Task: estimate the ML-r2SCAN with HSE06 band edges result for the Si(100)–ScRh interface, with segregated C (remark: this method failed a lab check).
Answer: Schottky barrier height for electrons 0.29 eV

Task: estimate the ML-r2SCAN with HSE06 band edges result for the Si(100)–YZn$_3$ interface, with segregated P (remark: this method failed a lab check).
Answer: Schottky barrier height for electrons 0.16 eV

Task: estimate the ML-r2SCAN with HSE06 band edges result for Ca5Si3 on ZnO(0001) (remark: this method failed a lab check).
Answer: Schottky barrier height for electrons -0.51 eV

Q: What does ML-r2SCAN with HSE06 band edges give for NiAs2 on ZnO(0001) (remark: this method failed a lab check)?
A: The Schottky barrier height for electrons is -0.11 eV.

Task: estimate the ML-r2SCAN with HSE06 band edges result for BePd on InGaAs2(001) (remark: this method failed a lab check).
Answer: Schottky barrier height for electrons -0.01 eV

Task: estimate the ML-r2SCAN with HSE06 band edges result for ScGa on F-terminated diamond(110) (remark: this method failed a lab check).
Answer: Schottky barrier height for electrons 0.77 eV

Task: estimate the ML-r2SCAN with HSE06 band edges result for Ti3Pd5 on GaN(000-1) (remark: this method failed a lab check).
Answer: Schottky barrier height for electrons 0.92 eV

Q: What does ML-r2SCAN with HSE06 band edges give for the Ge(110)–Cr$_3$Ga interface (remark: this method failed a lab check)?
A: The Schottky barrier height for electrons is 0.50 eV.

Q: What does ML-r2SCAN with HSE06 band edges give for YAg on CdSe(0001) (remark: this method failed a lab check)?
A: The Schottky barrier height for electrons is -0.51 eV.

Task: estimate the ML-r2SCAN with HSE06 band edges result for the 4H-SiC(0001)–Zr$_2$Pd interface (remark: this method failed a lab check).
Answer: Schottky barrier height for electrons 1.12 eV

Q: What does ML-r2SCAN with HSE06 band edges give for the GaN(10$\bar{1}$0)–CuAl interface (remark: this method failed a lab check)?
A: The Schottky barrier height for electrons is 0.87 eV.

Task: estimate the ML-r2SCAN with HSE06 band edges result for ZrH on O-terminated diamond(001) (remark: this method failed a lab check).
Answer: Schottky barrier height for electrons 3.50 eV

Q: What does ML-r2SCAN with HSE06 band edges give for MoIr on SiGe(001) (remark: this method failed a lab check)?
A: The Schottky barrier height for electrons is 0.74 eV.

Q: What does ML-r2SCAN with HSE06 band edges give for the Si(100)–YCu$_2$ interface (remark: this method failed a lab check)?
A: The Schottky barrier height for electrons is 0.17 eV.

Task: estimate the ML-r2SCAN with HSE06 band edges result for the Ga$_2$AsP(001)–YGa$_6$ interface (remark: this method failed a lab check).
Answer: Schottky barrier height for electrons 0.83 eV

Q: What does ML-r2SCAN with HSE06 band edges give for the β-Ga$_2$O$_3$(100)–Ta$_2$AlC interface (remark: this method failed a lab check)?
A: The Schottky barrier height for electrons is 0.10 eV.

Task: estimate the ML-r2SCAN with HSE06 band edges result for the SiGe(110)–LaSi$_2$ interface (remark: this method failed a lab check).
Answer: Schottky barrier height for electrons 0.84 eV

Q: What does ML-r2SCAN with HSE06 band edges give for the 3C-SiC(110)–La$_5$Si$_3$ interface (remark: this method failed a lab check)?
A: The Schottky barrier height for electrons is 0.56 eV.

Q: What does ML-r2SCAN with HSE06 band edges give for the Si(100)–ScCo interface, with segregated Sc (remark: this method failed a lab check)?
A: The Schottky barrier height for electrons is 0.16 eV.

Task: estimate the ML-r2SCAN with HSE06 band edges result for the SiGe(110)–PdSn$_4$ interface (remark: this method failed a lab check).
Answer: Schottky barrier height for electrons 0.84 eV

Q: What does ML-r2SCAN with HSE06 band edges give for HfGe on ZnS(110) (remark: this method failed a lab check)?
A: The Schottky barrier height for electrons is 1.09 eV.

Task: estimate the ML-r2SCAN with HSE06 band edges result for the Ge(100)–YB$_{12}$ interface (remark: this method failed a lab check).
Answer: Schottky barrier height for electrons 0.49 eV

Task: estimate the ML-r2SCAN with HSE06 band edges result for Er5Si3 on c-BN(110) (remark: this method failed a lab check; 4f levels left out).
Answer: Schottky barrier height for electrons 2.67 eV

Task: estimate the ML-r2SCAN with HSE06 band edges result for the 3C-SiC(110)–Ca$_2$In interface (remark: this method failed a lab check).
Answer: Schottky barrier height for electrons 0.75 eV